1. Na2LiUO4 in I4/mmm, oxygen vacancy diffusion, ion charge: -2, path: the easiest: ML-r2SCAN+U on a learned potential's paths E_mig 0.81 eV